compound, space group, case, method, result
tetragonal Cu3 Li1, "I4/mmm, No. 139", (112)-oriented surface, an ML model of the study of adsorption in HSE06+D4 (starting from r²SCAN's structures), adsorption energy of sulfur from HSE06 with the D4 dispersion correction -1.91 eV
CaPtGe, I41md, (112) surface, ML-RPBE, H adsorption energy (RPBE) -0.32 eV
cubic Cr1 Mg1 Zn4, "F-43m, No. 216", (110)-oriented surface, ML-RPBE, H adsorption energy (RPBE) -0.16 eV
hexagonal Cr3 Ge2 Si1 V4 W2, "P-6m2, No. 187", (10-10)-oriented surface, an ML model of the study of adsorption in HSE06 (starting from r²SCAN+rVV10's structures), adsorption energy E_ads of CO calculated with the HSE06 hybrid functional -2.49 eV
cubic B16 Cr4 Pd1 Th3, "Fm-3m, No. 225", (110)-oriented surface, ML-RPBE, RPBE-calculated adsorption energy E_ads for NH -1.14 eV
orthorhombic B6 Hf3 Nb2, "Cmmm, No. 65", (201)-oriented surface, an ML model of the study of adsorption in HSE06 (starting from r²SCAN+rVV10's structures), H adsorption energy (HSE06) -1.24 eV
rhombohedral B16 Ca5 Hg2 Ti2 W2, "R-3m, No. 166", (0001)-oriented surface, ML-RPBE, H adsorption energy (RPBE) 0.01 eV
monoclinic Ir2 Pt4 W1, "C2/m, No. 12", (40-1)-oriented surface, an ML model of the study of adsorption in HSE06+D4 (starting from r²SCAN's structures), adsorption energy of hydrogen from HSE06 with the D4 dispersion correction -0.89 eV
TbYSi2Ni8, R-3m, (10-11) surface, an ML model of the study of adsorption in HSE06+D4 (starting from r²SCAN's structures), adsorption energy of hydrogen from HSE06 with the D4 dispersion correction -1.03 eV
triclinic Ge2 Mn16 Si5 Tb2, "P1, No. 1", (001)-oriented surface, ML-RPBE, C adsorption energy (RPBE) 1.37 eV
tetragonal Cd3 Mn17 Si3, "P4/mmm, No. 123", (211)-oriented surface, ML-RPBE, C adsorption energy (RPBE) 1.33 eV
tetragonal As3 P2 Sb10, "P4/mmm, No. 123", (421)-oriented surface, an ML model of the study of adsorption in HSE06+D4 (starting from r²SCAN's structures), HSE06-D4 adsorption energy of OH 0.10 eV
cubic Al1 P1, "F-43m, No. 216", (100)-oriented surface, an ML model of the study of adsorption in HSE06+D4 (starting from r²SCAN's structures), adsorption energy of hydrogen from HSE06 with the D4 dispersion correction 0.19 eV
trigonal Fe1 Ge3 Pr1 Ru12 Si3, "P-3m1, No. 164", (10-13)-oriented surface, ML-RPBE, H adsorption energy (RPBE) -0.71 eV
Al3GaN4, Pm, (011) surface, an ML model of the study of adsorption in HSE06 (starting from r²SCAN's structures), N adsorption energy (HSE06) 1.85 eV
NbCoNiAl, F-43m, (110) surface, ML-RPBE, O adsorption energy (RPBE) -1.70 eV